Approximate values from a learned model for materials that may not exist (not simulated directly).

At the ML-r2SCAN and HSE06 level, LiCaMnBe2N3 (space group Cm) shows a static k value of 13.2.

At the ML-r2SCAN and r2SCAN+rVV10 level, Sc3AsSe2S (space group Pmn21) shows a static k value of 22.4.

At the ML-r2SCAN+rVV10 level, ZnCd<sub>2</sub>Te<sub>2</sub>Se (space group No. 8) shows a static k value of 10.3.

At the ML-PBEsol+U level, Cr<sub>3</sub>MgY<sub>4</sub>O<sub>12</sub> (space group No. 2) shows a static k value of 20.8.

At the ML-r2SCAN+U and HSE06 level, V<sub>2</sub>Ni<sub>2</sub>O<sub>7</sub> (space group No. 12) shows a static k value of 15.4.

According to ML-HSE06, LaSm2AlZn2O8 (space group P1) has a static k value of 23.1.

At the ML-r2SCAN level, CaEr2O4 (space group Pnma) shows a static k value of 23.8.

At the ML-r2SCAN+U and HSE06 level, Ni<sub>2</sub>SnO<sub>5</sub>B (space group No. 55) shows a static k value of 10.0.

At the ML-r2SCAN level, MgSrAs<sub>2</sub>O<sub>7</sub> (space group No. 14) shows a static k value of 7.7.

According to ML-r2SCAN, GePO4F (space group P-1, #2) has a static k value of 6.8.

According to ML-r2SCAN+U and HSE06, Mo<sub>3</sub>ScLiSe<sub>8</sub> (space group No. 156) has a static k value of 12.9.

According to ML-r2SCAN+U and HSE06, NiP<sub>2</sub>O<sub>6</sub> (space group No. 162) has a static k value of 8.7.

At the ML-r2SCAN level, GeAsS<sub>4</sub>Cl (space group No. 2) shows a static k value of 6.19.

According to ML-r2SCAN, SnAl<sub>2</sub>MgN<sub>4</sub> (space group No. 121) has a static k value of 8.8.

At the ML-r2SCAN+U and HSE06 level, Mo<sub>4</sub>FeGa<sub>4</sub>Ti<sub>3</sub>O<sub>24</sub> (space group No. 64) shows a static k value of 25.2.

According to ML-r2SCAN and r2SCAN+rVV10, Re<sub>3</sub>S<sub>4</sub>Br (space group No. 14) has a static k value of 8.6.

According to ML-r2SCAN and HSE06, V<sub>3</sub>Ta<sub>3</sub>Cs<sub>2</sub>O<sub>12</sub> (space group No. 2) has a static k value of 13.3.

According to ML-r2SCAN, C3H8N10O (space group P-1) has a static k value of 4.34.

At the ML-r2SCAN+rVV10 level, Pb<sub>2</sub>Se<sub>3</sub> (space group No. 15) shows a static k value of 53.4.

According to ML-r2SCAN and r2SCAN+rVV10, BaNaPoBr (space group No. 129) has a static k value of 9.5.

At the ML-r2SCAN level, FrCs3Cd4I12 (space group P-1) shows a static k value of 8.0.

According to ML-r2SCAN, YTaO4 (space group P2/c) has a static k value of 16.1.

At the ML-r2SCAN and HSE06 level, Cs2HgSn (space group Cmcm) shows a static k value of 13.0.

At the ML-r2SCAN level, ZnV2O6 (space group C2/m) shows a static k value of 19.8.

According to ML-HSE06, Nb<sub>2</sub>AlO<sub>6</sub> (space group No. 136) has a static k value of 34.6.

At the ML-r2SCAN+U and HSE06 level, MoCeLi<sub>2</sub>F<sub>8</sub> (space group No. 2) shows a static k value of 7.7.

At the ML-r2SCANh level, Zn<sub>4</sub>Si<sub>3</sub>Hg<sub>2</sub>Se<sub>8</sub>O<sub>4</sub> (space group No. 82) shows a static k value of 10.8.

At the ML-r2SCAN level, C<sub>8</sub>F<sub>8</sub> (space group No. 88) shows a static k value of 3.62.

At the ML-r2SCAN level, Pd<sub>7</sub>Y<sub>3</sub>La<sub>15</sub>O<sub>34</sub> (space group No. 156) shows a static k value of 20.1.

According to ML-r2SCAN, MgCuKS<sub>2</sub> (space group No. 13) has a static k value of 7.8.

According to ML-r2SCAN+U and HSE06, Mo<sub>2</sub>CrTlO<sub>8</sub> (space group No. 2) has a static k value of 10.9.

At the ML-r2SCAN level, Al<sub>2</sub>Be<sub>4</sub>O<sub>7</sub> (space group No. 20) shows a static k value of 7.5.